# Surrogate-model predictions for possibly hypothetical materials

P-3m1 MgBr2(0001) on P63mc ZnS(10-10) [4H polytype] by ML-r2SCAN+rVV10 (remark: this method failed a lab check) => interfacial work of separation 0.2 J/m2
trigonal Sc₂C(01-11) on tetragonal SeO₂(100) by ML-r2SCAN+rVV10 (remark: this method failed a lab check) => interfacial work of separation 5.2 J/m2
tetragonal ZnGa₂Te₄(100) on cubic PtP₂(100) by ML-r2SCAN+rVV10 (remark: this method failed a lab check) => interfacial work of separation 0.9 J/m2
monoclinic Gd₃BiO₃(20-1) on tetragonal InGaSb₂(100) [zincblende (110)] by ML-r2SCAN+rVV10 (remark: this method failed a lab check) => interfacial work of separation 1.0 J/m2
Pm-3m PrCd(100) on Pnma BaSi2O5(100) by ML-r2SCAN+rVV10 (remark: this method failed a lab check) => interfacial work of separation 0.7 J/m2
cubic Mo(111) on rhombohedral Sb₂Te₃(0001) by ML-r2SCAN+rVV10 (remark: this method failed a lab check) => interfacial work of separation 2.3 J/m2
cubic ThP(100) on cubic Ca₄Al₆O₁₃(100) by ML-r2SCAN+rVV10 (remark: this method failed a lab check) => interfacial work of separation 1.0 J/m2
cubic Ni₃Ge(110) on cubic ZnS(100) by ML-r2SCAN+rVV10 (remark: this method failed a lab check) => interfacial work of separation 2.4 J/m2